These calculated values have been blurred a little, so none is exact.

Applied to the lithium-magnesium pair (Li$_{\mathrm{Zn}}$–Mg$_{\mathrm{Zn}}$) in InGaZnO$_{4}$ (P2/m, ordered alloy phase), approximate HSE06 hybrid DFT gives the binding energy for Li$_{\mathrm{Zn}}^{•}$ + Mg$_{\mathrm{Zn}}^{×}$ → (Li$_{\mathrm{Zn}}$-Mg$_{\mathrm{Zn}}$)$^{•}$ (> 0 is attractive) as -0.2 eV.
If approximate r2SCAN meta-GGA is used for Ge$_{\mathrm{i}}$ migration in La$_{2}$O$_{3}$ (P$\bar{3}$m1, hexagonal, net charge 0) (remark: The lowest form's or the saddle's largest moves, in the smaller cell and then in HSE06, add up to over 0.8 Å, so HSE06's value is less sure), the resulting three-dimensional diffusion barrier (upper limit) is 1.17 eV.
For the arsenic-hydrogen pair (As$_{\mathrm{Si}}$–H$_{\mathrm{i}}$) in 4H-SiC, the metastable transition level ε(+1/0) measured from the VBM at the approximate r2SCAN meta-GGA level of theory is about 0.6 eV.
Using approximate r²SCAN+rVV10 with HSE06 band edges, we find that the barrier height for holes going from LaSF to GaN for the LaSF(001)/cubic GaN(100) interface is about -0.35 eV.
For Cr$_{\mathrm{i}}$ migration in TiO$_{2}$ (P4$_{2}$/mnm, rutile, triply positive, unpaired electrons: 3) (remark: By the program's test, r2SCAN's top is a crossing of two electronic states, and not a smooth saddle), the approximate HSE06 hybrid DFT migration barrier along [0 0 1] is about 1.4 eV.
Method: approximate r²SCAN+rVV10 with HSE06 band edges; property: barrier height for electrons going from SrZnO$_{2}$ to Th$_{3}$N$_{4}$; structure: the Th$_{3}$N$_{4}$(0001)/SrZnO$_{2}$(001) interface; value: about 0.2 eV.
The approximate HSE06 hybrid DFT metastable transition level ε(+1/0) measured from the VBM for the vacancy-hydrogen pair (V$_{\mathrm{In}}$–H$_{\mathrm{i}}$) in InGaZnO$_{4}$ (P2/m, ordered alloy phase) (remark: the host may rearrange around v_In–H_i(+1); the host may rearrange around v_In–H_i(0)) is 1.80 eV.
We report the approximate r²SCAN+rVV10 with HSE06 band edges barrier height for electrons going from WSTe to PtSeS for the 2D heterostructure PtSeS/WSTe (remark: unreliable, as it has next to no gap) as -1.0 eV.
The approximate HSE06 hybrid DFT functional places the E$_{mig}$ for 3D diffusion for Hf migration by the vacancy mechanism in GaSb (F-43m, zinc-blende, on Ga's site, paired with a vacancy of Ga, charge -2) (remark: At the lowest form or the saddle a carrier is only weakly bound, and spreads over much of the supercell) at 1.81 eV.
For Hf on Zr's site next to interstitial O in monoclinic ZrO2 (P21/c), we find the approximate PBE0 binding energy for Hf$_{\mathrm{Zr}}^{×}$ + O$_{\mathrm{i}}$′′ → (Hf$_{\mathrm{Zr}}$-O$_{\mathrm{i}}$)′′ (> 0 is attractive) to be about 0.09 eV.
The approximate r²SCAN with HSE06 band edges prediction for the electron injection barrier of Ni3Si on Si(111), with segregated B (remark: this method failed its lab check) is about 0.46 eV.
Applied to the magnesium-hydrogen pair (Mg$_{\mathrm{Al}}$–H$_{\mathrm{i}}$) in sapphire (Al$_{2}$O$_{3}$), approximate r2SCAN meta-GGA gives the transition level ε(0/-2) measured from the VBM as about 5.19 eV.
What does approximate r2SCAN meta-GGA give for the E$_{seg}$,min of Y in hcp Co at 650 K? about -1.4 eV.
Property: interfacial segregation energy (Si bulk reference); system: Te replacing Ge or Si at the interface between Ge and the Si(110) substrate (1.59×10¹⁴ cm⁻²); approximate HSE06 hybrid DFT value: -0.15 eV.
